{"compound": "TaSi2 on diamond(001)", "method": "ML-DFT-r2SCAN", "interfacial energy [J m⁻²]": 4.4}
{"compound": "P63/mmc MgMoN2(10-12)/I-42d ZnSiAs2(101)", "method": "ML-r2SCAN+rVV10 with HSE06 band edges", "band offset VBM(MgMoN2) − VBM(ZnSiAs2) [eV]": 0.3}
{"compound": "La4CoEr", "space_group": "P21/m, No. 11", "method": "ML-DFT-r2SCAN", "plasma frequency [eV]": 2.1}
{"compound": "Im-3m Fe(111) contact on F-43m SiGe(110)", "method": "ML-r2SCAN+rVV10 with HSE06 band edges", "remark": "this method failed a lab check", "n-type barrier height [eV]": 0.8}
{"compound": "a-Y0.7Si0.3O0.45N0.8", "method": "ML-DFT-r2SCAN", "remark": "a learned potential made the glass", "ε(0)": 19}
{"compound": "amorphous Al58Si27Y15 oxide", "method": "an ML model of a learned potential", "density [g/cc]": 3.1}
{"compound": "Pb3Zn3V2TeO14", "space_group": "P321, No. 150", "method": "ML-DFT-r2SCAN", "effective mass of electrons [m₀]": 1.2}
{"compound": "W5SiZn2", "space_group": "I4/mcm, No. 140", "method": "ML-DFT (LDA)", "modulus of rigidity (G) [GPa]": 132}